Estimates for ideal, clean interfaces

With ML-r2SCAN+rVV10, we obtain for I4/mcm Ir3Si(001) on Cmcm ZrGe2(010) an interfacial work of separation of 5.33 J/m². With ML-r2SCAN+rVV10, we obtain for a film of tetragonal CsAuCl3(112) on cubic Cs2PbCl6(110) an interfacial work of separation of 0.16 J/m². With ML-r2SCAN+rVV10, we obtain for a film of cubic LaMg3(111) on hexagonal V2AlC(0001) an interfacial work of separation of 2.74 J/m². With ML-r2SCAN+rVV10, we obtain for P63/mmc WS2(0001) on Fdd2 PdF4(110) an interfacial work of separation of 0.44 J/m². With ML-r2SCAN+rVV10, we obtain for Fd-3m LiGa(100) on P213 CoSi(100) an interfacial work of separation of 2.43 J/m². With ML-r2SCAN+rVV10, we obtain for a film of hexagonal Cr2AlC(0001) on orthorhombic PdSi(101) an interfacial work of separation of 3.95 J/m². Calculations on a film of orthorhombic CaSnO3(100) on cubic Rb2Se(110) with ML-r2SCAN+rVV10 yield an interfacial work of separation of 0.91 J/m². Calculations on a film of hexagonal MnBi(10-10) on cubic HfB12(110) with ML-r2SCAN+rVV10 yield an interfacial work of separation of 2.25 J/m². Calculations on a film of cubic Si(111) on orthorhombic InI(001) with ML-r2SCAN+rVV10 yield an interfacial work of separation of 1.12 J/m². With ML-r2SCAN+rVV10, we obtain for a film of cubic LaSn3(100) on monoclinic Pt3Si(110) an interfacial work of separation of 2.78 J/m². Calculations on a film of cubic TaIr3(100) on cubic Bi4Ge3O12(100) with ML-r2SCAN+rVV10 (remark: this method failed a lab check: work of separation) yield an interfacial work of separation of 1.99 J/m². With ML-r2SCAN+rVV10, we obtain for a film of tetragonal Nb4N5(100) on hexagonal Nb4AlC3(0001) an interfacial work of separation of 3.48 J/m². With ML-r2SCAN+rVV10, we obtain for I4/mmm TiGa3(001) on Im-3m Mo(111) an interfacial work of separation of 4.21 J/m². Calculations on a film of TiSi2(111) (Fddd) on orthorhombic Ag3Sn(001) with ML-r2SCAN+rVV10 yield an interfacial work of separation of 1.42 J/m². With ML-r2SCAN+rVV10, we obtain for a film of rhombohedral Sb2TeSe2(0001) on hexagonal InN(0001)A an interfacial work of separation of 0.78 J/m². Calculations on Pmmn RuB2(110) on P63/mmc Ti2AlN(0001) with ML-r2SCAN+rVV10 yield an interfacial work of separation of 5.35 J/m².